{"compound": "AsBBa3O3", "space_group": "No. 194", "system": "N replacing As (N_As), in the growth that favours it most", "method": "ML-r2SCAN with HSE06 band edges", "remark": "further charges may be stable", "formation energy with Fermi level at valence band top (charge +2) [eV]": 1.67}